According to ML-HSE06 on a learned potential's paths, N_{i} diffusion in C2H8ONI in #2 (ion charge: 3, path: the easiest) has a migration barrier Em of 0.55 eV.

At the ML-r²SCAN level, Zn2ZrGa6 in #191 shows a bulk modulus B0 of 81 GPa.

According to ML-r2SCAN+rVV10, ScZrF7 in #44 has a shear modulus μ of 40.3 GPa.

According to ML-r2SCAN+rVV10, LiOH (001) deposited on WS2 (0001) (remark: this method failed a lab check) has an ideal work of separation (W_sep) of 0.25 J/m^2.

According to ML-r2SCAN and HSE06, Ti15SiO32 in #119 has an ε_inf of 5.14.

At the ML-r2SCAN+rVV10 with HSE06 band edges level, H at an interstitial site in kesterite AgCuZnSnSe4 (defect formation energy minimized over growth conditions) (remark: further charges may be stable) shows a defect formation energy at mid-gap of 1.39 eV.

At the ML-r2SCAN+rVV10 with HSE06 band edges level, P63mc InN(11-20) on F-43m GaSb(110) shows a valence-band offset (InN minus GaSb) of -1.31 eV.

According to ML-r²SCAN, Co3SnGe2 in P6/mmm has a predicted electronic band gap of 0.00 eV.